A fitted model's guesses (not calculations):

When (CaO)$_{0.83}$(Nb$_2$O$_5$)$_{0.17}$ glass is calculated with ML-r2SCAN+rVV10 (remark: a learned potential made the glass), the material density is 3.64 g/cc.
We ran ML-r2SCAN+rVV10 on (HfO$_2$)$_{0.544}$(MgO)$_{0.278}$(Al$_2$O$_3$)$_{0.111}$(TiO$_2$)$_{0.067}$ glass (remark: a learned potential made the glass) and found that its material density is 6.85 g/cc.
We ran ML-r2SCAN+rVV10 on Sb$_{18}$Te$_{34}$Se$_{48}$ glass (at.%) (remark: a learned potential made the glass) and found that its material density is 5.30 g/cc.
We ran ML-r2SCAN+rVV10 on Sn$_{32}$Te$_{22}$S$_{46}$ glass (at.%) (remark: a learned potential made the glass) and found that its material density is 4.67 g/cc.
We ran ML-DFT-r2SCAN on amorphous Cu69Zr31 (remark: a learned potential made the glass) and found that its material density is 7.92 g/cc.
When amorphous Si51La22Ti18Ca9 oxide is calculated with ML-r2SCAN+rVV10 (remark: a learned potential made the glass), the material density is 3.70 g/cc.
When amorphous Co35Mg27B21Ta17 is calculated with ML-DFT-r2SCAN (remark: a learned potential made the glass), the material density is 7.46 g/cc.
When Hf$_{0.85}$Sc$_{0.15}$O$_{1.353}$N$_{0.382}$ glass is calculated with ML-r2SCAN+rVV10 (remark: a learned potential made the glass), the material density is 9.04 g/cc.